All results below come from a machine-learned surrogate that estimates what the named method would give; none is a calculation or measurement. Some random noise has been added.

The ML-r²SCAN+rVV10 result for the relaxed work of separation of an interface holding F at a coverage of 3/4 ML between Ta(110) and HfO<sub>2</sub>(001) (baddeleyite structure) (remark: this method failed a lab check: a work of adhesion's change between two substrates) is 1.8 J m-2.
The table lists the ML-r2SCAN meta-GGA relaxed separation work for the Pb(111)/NbB(010) (CrB structure) junction incorporating a sheet density of 1.0e15 C atoms per cm² (remark: not checked against measurements) as 0.35 J m-2.
ML-r2SCAN meta-GGA | Al-terminated Ti<sub>2</sub>AlC(0001) (211 MAX structure) coated with NiAl(110), with N at 0.44 monolayer coverage at the boundary (remark: not checked against measurements) | separation energy per unit area (after relaxation, impurity kept on the side that minimizes the energy) | 2.0 J m-2
Modelling the Pt(001)/Li-terminated LiAlO<sub>2</sub>(101) (γ-LiAlO2 structure) interface with 5.6 atoms of P per square nanometre (remark: this method failed a lab check: a work of adhesion's change between two substrates) with ML-r²SCAN+rVV10, one finds that the relaxed work of separation is 0.94 J m-2.
Modelling the interface between CoAl(110) and MgO(001) (rock salt structure) containing an amount of N equivalent to 0.40 ML (remark: this method failed a lab check: a work of adhesion's change between two substrates) with ML-r²SCAN+rVV10, one finds that the work of separation after relaxation is about 1.3 J m-2.
We report the ML-r²SCAN+rVV10 work of separation (relaxed, with the impurity staying on whichever surface gives the lower energy) for the Pd(111)/RuO<sub>2</sub>(110) (rutile structure) interface with an amount of Mn equivalent to 0.25 ML (remark: this method has passed no lab check, and failed one on pairs that react) as 2.1 J m-2.
Property: relaxed separation work (lower of the values for leaving the impurity on the film or on the substrate); system: CoAl(110) in contact with B-terminated ScB<sub>2</sub>(0001) (aluminium diboride structure) across an interface containing F at 0.56 monolayer coverage (remark: this method has passed no lab check, and failed one on pairs that react); ML-r²SCAN+rVV10 value: 0.3 J m-2.
This section concerns Sb(0001) deposited over 9.7e14 O atoms per square centimetre on NiSi(111) (MnP structure) (remark: this method has passed no lab check, and failed one on pairs that react), whose work of separation after relaxation in ML-r²SCAN+rVV10 is about 0.4 J m-2.
